{"compound": "RbCoRhCl6", "space_group": "No. 126", "method": "ML-r2SCAN+U+rVV10", "m_e* [m_0]": 12.9}
{"compound": "Mg3Al2S6", "space_group": "No. 146", "method": "ML-r2SCAN+rVV10", "m_e* [m_0]": 0.34}